| formula | space group | system | functional | remark | transition level ε(0/+1) measured from the VBM [eV] |
|---|---|---|---|---|---|
| monoclinic Er₂Ti₆Hg₂O₁₇ | No. 8 | Co at the Er position | ML-r2SCAN with HSE06 band edges | further charges may be stable; 4f levels left out | 0.93 |
| TaCu3Se4 | P-43m | Cu_i | ML-hybrid DFT (HSE06) | further charges may be stable | 1.90 |
| IrScS3 | P21/c | Ru_Sc | ML-hybrid DFT (HSE06) | further charges may be stable | 0.26 |
| Mg2SrN2 | P-3m1 | Al_Mg | ML-hybrid DFT (HSE06) | further charges may be stable | 2.94 |
| TaLi5O5 | C2/m | Mo_Ta | ML-DD-RSH-CAM | further charges may be stable | 3.78 |
| Sr6SnO8 | Fm-3m | interstitial O | ML-r2SCAN with HSE06 band edges | further charges may be stable | 0.86 |
| FeSi16C15 | Cm | Vac_Si | ML-r2SCAN with HSE06 band edges | further charges may be stable | 0.62 |
| LuLiRb2Sb2 | Ibam | B_Sb | ML-r2SCAN+rVV10 with HSE06 band edges | further charges may be stable | 0.25 |
| Ga2RaO4 | P6322 | O_i | ML-hybrid DFT (HSE06) | further charges may be stable | 1.03 |
| GaInZnO4 | R3m | H_O | ML-r2SCAN with HSE06 band edges | further charges may be stable | 2.99 |
| HfO2 | Pca21 | Nb_Hf | ML-hybrid DFT (HSE06) | further charges may be stable | 3.63 |
| InAgSe2 | Pna21 | Se_i | ML-DD-RSH-CAM | further charges may be stable | 0.43 |
| SnMgAs2 | I-42d | Al_Mg | ML-hybrid DFT (HSE06) | further charges may be stable | 1.29 |
| AcCl3 | P63/m | S_Cl | ML-r2SCAN+rVV10 with HSE06 band edges | further charges may be stable | 1.85 |
| Y3MoO6 | P-1 | interstitial H | ML-hybrid DFT (HSE06) | further charges may be stable | 1.63 |
| FeLiO2 | Cm | Ge_Fe | ML-r2SCAN with HSE06 band edges | further charges may be stable | 2.94 |